formula & symmetry & functional & remark & result \\
\hline
AuAgBr$_{2}$ & C2/c & ML-HSEsol & - & ε$_{inf}$ 4.59 \\
PdNi3Pt12 & P4/mmm & ML-r²SCAN & - & predicted energy gap 0.00 eV \\
Nd$_{5}$Se$_{2}$Cl$_{5}$O$_{3}$ & P4/nmm & ML-GW (G0W0@r2SCAN) & 4f levels left out & predicted energy gap 3.49 eV \\
Pm-3m TbHg(100) on R-3 MgPdF6(01-12) & - & ML-r2SCAN+rVV10 with HSE06 band edges & this method failed a lab check; 4f levels left out & electron Schottky barrier 0.87 eV \\
(011) Sc$_{9}$Er$_{2}$Si$_{3}$ surface & Cmcm & ML-r²SCAN & - & work function Φ 3.36 eV \\
silver gallium ditelluride & I-42d & ML-HSE06, on the structure from r2SCAN+rVV10 & - & optical dielectric constant ε$_{∞}$ calculated with HSE06 9.0 \\
Fm-3m VN(100) on Fm-3m PbSe(100) & - & ML-r2SCAN+rVV10 with HSE06 band edges & this method failed a lab check & electron Schottky barrier -0.56 eV \\
(112) WTi$_{4}$O$_{4}$N surface & Cmcm & ML-r²SCAN & - & surface formation energy 1.62 J m-2 \\